Machine-learning estimates, not calculations

| crystal | functional | remark | work of separation [J/m²] |
|---|---|---|---|
| hexagonal Zr5Al3C(10-11)/cubic RbH(110) | ML-r2SCAN+rVV10 | this method failed a lab check: work of separation | 1 |